Surrogate-model predictions

crystal	space group	case	theory	remark	result
BN	F-43m	Al on B's site next to interstitial Co	ML-HSE06	shallow levels aren't counted	trap depth Ec − Et (0/+) 1.32 eV
HfO2	Pca21	W on Hf's site next to a vacancy of Hf	ML-HSE06	shallow levels aren't counted	trap depth Ec − Et (2-/0) 4.54 eV